Estimates, from a fitted model

For each compound: ML-estimated bulk modulus K [gigapascals]; ML-estimated enthalpy of formation [eV/atom]; ML-estimated thermal conductivity κ [W/(m K)]; ML-estimated atomic volume Ω [Å³/atom]
Si0.2Sn0.8P is 57, -0.16, 11, 22
NaCo0.95Sc0.05O2 is 160, -1.7, 9, 9.5
Mn3Al2Fe2Ni9 is 150, -0.28, 28, 12.2
GaPSe4 is 25, -0.41, 2.0, 26
Li2Mn0.3Ru0.7O3 is 110, -1.9, 3.3, 8.9
La2InC is 61, -0.47, 3.9, 26
Ba6Cu3Ir4F30 is 51, -2.7, 1.3, 14.5
Sr3LaP3O12 is 100, -3.3, 2.0, 13.4